Machine-learning estimates, not calculations

compound	theory	remark	work of separation [J/m²]
P-6m2 WN(0001)/Fm-3m Al(110) interface	ML-predicted r2SCAN+rVV10	-	4.35
Fm-3m Na2O(111)/Fd-3m Ag2MoO4(111) interface	ML-predicted r2SCAN+rVV10	-	0.84
Pa-3 PtP2(100)/Pm-3m PbTiO3(110) interface	ML-predicted r2SCAN+rVV10	-	1.39
Fd-3m YIr2(110)/Im-3m V(110) interface	ML-predicted r2SCAN+rVV10	-	5.25
Sr(001) on spinel-type MgGa2O4(001)	ML-predicted r2SCAN+rVV10	this method failed a lab check: a work of adhesion's change between two substrates	1.18
Cmcm NiB(010)/Im-3m Li(111) interface	ML-predicted r2SCAN+rVV10	-	2.31
Fm-3m Al(100)/Pm-3m TmMg(100) interface	ML-predicted r2SCAN+rVV10	-	2.48
Os(0001) on rock salt-type CaO(110)	ML-predicted r2SCAN+rVV10	this method failed a lab check: a work of adhesion's change between two substrates	1.55
I4/mcm Ni2B(101)/Fm-3m Rh(111) interface	ML-predicted r2SCAN+rVV10	-	4.46
Cmcm CrB(010)/P-3m1 HfTe2(0001) interface	ML-predicted r2SCAN+rVV10	-	1.47
I4/mcm Nb5Ge3(110)/P-6m2 TaN(11-20) interface	ML-predicted r2SCAN+rVV10	-	4.03
Pb(111) on rock salt-type KCl(001)	ML-predicted r2SCAN+rVV10	this method failed a lab check: a work of adhesion's change between two substrates	0.23
Fd-3m NdPt2(111)/Fm-3m Th(111) interface	ML-predicted r2SCAN+rVV10	-	3.07
Sc(0001) on monazite-type LaPO4(001)	ML-predicted r2SCAN+rVV10	this method failed a lab check: a work of adhesion's change between two substrates	1.46
Fm-3m Ir2P(110)/Cmc2_1 Si2N2O(100) interface	ML-predicted r2SCAN+rVV10	this method failed a lab check: work of separation	2.32
P-6m2 MoP(10-10)/F-43m CdTe(100) interface	ML-predicted r2SCAN+rVV10	this method failed a lab check: work of separation	0.72